Surrogate-model predictions

AgGaTe₂(110) (I4̄2d) on top of RbHoSe₂(101̄4) (R3̄m) by surrogate r²SCAN+rVV10 => W_sep 0.4 J/m^2